* Ti5Zn4Si4 [I4/m, tetragonal]: ML-r2SCAN wavelength (dip in reflectance) 462 nm